Estimated by a model fitted to DFT

Crystal; Theory; Remark; Work of separation [J/m²]
cubic CsBr (110) on orthorhombic Rh2S3 (001); ML-predicted r2SCAN+rVV10; -; 0.57
I41md NbP(101) on Fm-3m Al(111); ML-predicted r2SCAN+rVV10; -; 2.54
cubic BeTe (100) on rhombohedral Ba2NF (10-14); ML-predicted r2SCAN+rVV10; -; 1.66
monoclinic V2O5 (001) on orthorhombic Ag2GeS3 (110); ML-predicted r2SCAN+rVV10; -; 0.3
orthorhombic ScGe2 (010) on tetragonal CsAgO (110); ML-predicted r2SCAN+rVV10; this method failed a lab check: work of separation; 1.17
cubic NiMnSb (110) on hexagonal NbSi2 (10-10); ML-predicted r2SCAN+rVV10; -; 2.54
hexagonal SrCuAs (10-10) on tetragonal MgGeAs2 (001); ML-predicted r2SCAN+rVV10; -; 1.35
hexagonal Re (10-10) on hexagonal Ru (0001); ML-predicted r2SCAN+rVV10; -; 5.46
cubic Rh2P (110) on tetragonal MgF2 (110); ML-predicted r2SCAN+rVV10; this method failed a lab check: work of separation; 0.42
P63/mmc InSe(0001) on Pnma BaCu2S2(101); ML-predicted r2SCAN+rVV10; -; 0.39
cubic PaAs (100) on trigonal La2O2S (01-11); ML-predicted r2SCAN+rVV10; this method failed a lab check: work of separation; 1.51
Zn(0001) on S-ended Ti2SC(0001) (211 MAX structure); ML-predicted r2SCAN+rVV10; this method has passed no lab check, and failed one on pairs that react; 1.02
cubic TaC (100) on orthorhombic Pd3B (110); ML-predicted r2SCAN+rVV10; -; 2.36
rhombohedral PtCoO2 (01-12) on rhombohedral CsICl2 (01-12); ML-predicted r2SCAN+rVV10; this method failed a lab check: work of separation; 0.7
Pmmn Ag3Sn(100) on P63/mmc MgMoN2(0001); ML-predicted r2SCAN+rVV10; this method failed a lab check: work of separation; 1.81
Hf (0001)–LaB6 (111) interface; ML-predicted r2SCAN+rVV10; this method has passed no lab check, and failed one on pairs that react; 3.06
cubic NaCl (100) on orthorhombic PbBi2S4 (001); ML-predicted r2SCAN+rVV10; -; 0.29
cubic ThGe (100) on rhombohedral Ba2BiSbO6 (01-12); ML-predicted r2SCAN+rVV10; this method failed a lab check: work of separation; 1.21
tetragonal Zr2Ni (110) on cubic Al (100); ML-predicted r2SCAN+rVV10; -; 3.3
rhombohedral KYS2 (10-14) on trigonal CaI2 (0001); ML-predicted r2SCAN+rVV10; -; 0.23
TiSi2 (010) [Fddd] on hexagonal Mg (0001); ML-predicted r2SCAN+rVV10; -; 1.7
hexagonal NbSe2 (0001) on hexagonal Ti2InN (0001); ML-predicted r2SCAN+rVV10; -; 2.91
tetragonal In (001) on rhombohedral CdCl2 (0001); ML-predicted r2SCAN+rVV10; this method failed a lab check: work of separation; 0.22
cubic ScPd3 (100) on trigonal Ge3N4 (10-10); ML-predicted r2SCAN+rVV10; this method failed a lab check: work of separation; 2.84